Compound; Symmetry; Functional; B0 [GPa]
Cu8 Ge5 Mg2 Ru6; #44; ML-r2SCAN; 173
La1 Pd2 Sb4 Sr1; #38; ML-r2SCAN; 68
Ba8 Ir1 Rh2; #12; ML-r2SCAN+rVV10; 13
Bi2 Ca1 S2 Se2; #2; ML-r2SCAN+D4; 35
Magnus's green salt (Pt(NH3)2Cl2); -; ML-r2SCAN+rVV10; 26
La3Sc4Ta8Al3Ir6; R-3m; ML-r2SCAN; 143
La4 P1 S2 Si1; #10; ML-r2SCAN+rVV10; 75
Cs2 In2 O9 P2; #2; ML-r2SCAN; 39
N1 Pt1 S4 Sc10 Se4; #87; ML-r2SCAN; 97
Sr2Hg3CdO6; P63/mcm; ML-r2SCAN; 71
Co1 Mo1 Te4 W4; #194; ML-r2SCAN; 67
C2 Si3; #160; ML-r2SCAN+rVV10; 167